Within ML-r2SCAN+rVV10, the Zn(101̄0)/monolayer WSe₂ junction is found to have a unrelaxed work of separation of 0.40 J/m². the interface between HfPt₃ and CdTe(110) was studied in ML-r2SCAN with HSE06 band edges (remark: this method failed a lab check), where its electron barrier equals 0.15 eV. the TiSe₂/monolayer PtTe₂ junction was studied in ML-r2SCAN+rVV10 with HSE06 band edges (remark: this method failed a lab check), where its electron barrier equals 0.98 eV. Within ML-r2SCAN+rVV10, the Ta(111)/monolayer GaSe junction is found to have a unrelaxed work of separation of 5.28 J/m².